Crystal  Symmetry  Method  Predicted band gap [eV]
ScCu2BaO2Se2  P2_1/m  ML-HSE06 hybrid DFT  0.0
KScTeSe  R3m  ML-G0W0 with spin-orbit coupling  1.9
Sr5Hf2Zr3As6P4O40  P-1  ML-HSE06 hybrid DFT  6.0
MgLaCu2O6  Imm2  ML-HSE06 hybrid DFT  0.2